Machine-learning estimates, not calculations

Within surrogate r²SCAN+rVV10, tetragonal ScVO4(101) deposited on cubic SrF2(111) is found to have a separation work of 0.9 J/m².

Pnma PtGe(001) on I4/mmm Pt2Si(101) was studied in surrogate r²SCAN+rVV10, where its separation work equals 2.4 J/m².